Wherever a method is named below, the value is a machine-learned estimate of what it would give, not a calculation or measurement. Some random noise has been added.

The ML-HSE06 result for the pair binding energy (energy of the isolated neutral defects minus that of the neutral pair) of Sn on the Hf sublattice immediately neighbouring the Au interstitial in hafnon, HfSiO4 is 0.84 eV.
Our ML-HSE06 estimate of the neutral binding energy (referenced to the two isolated neutral defects, positive if pairing is favoured) for a defect pair in Si3N4 (P63/m) with a single B interstitial next to interstitial Cr is 2.6 eV.
The table lists the ML-HSE06 complex binding energy (sum of the two neutral formation energies minus that of the neutral pair) for the nearest-neighbour pair of one Na atom in an interstitial position and a single In atom replacing Be in BeO (P63mc) as 0.6 eV.
Our ML-HSE06 estimate of the pair binding energy (energy of the isolated neutral defects minus that of the neutral pair) for the nearest-neighbour pair of interstitial Zn and a single Ru atom replacing Zr in zircon, ZrSiO4 is 5.71 eV.
Within the ML-HSE06 approximation, the pair binding energy (energy of the isolated neutral defects minus that of the neutral pair) for P at a site normally held by O in the first coordination shell of the B interstitial in MgO (Fm-3m) takes the value 5.0 eV.
For the neutral-pair binding energy (positive when the pair is more stable than its separate neutral parts) of an extra Mo atom between lattice sites paired with substitutional S on the N site at nearest-neighbour distance in bulk hexagonal BN, ML-HSE06 yields 1.0 eV.
With the ML-HSE06 functional, the pair binding energy (energy of the isolated neutral defects minus that of the neutral pair) for one Pd atom in an interstitial position immediately neighbouring Si on a host lattice site in diamond works out to 0.21 eV.
